Properties predicted by machine learning (not first-principles results):

We ran ML-r2SCAN shifted to the HSE06 gap on In₂Ba₃O₅F₂ in #139 and found that its efficiency of an ideal solar cell 0.5 μm thick by direct absorption is 0 %.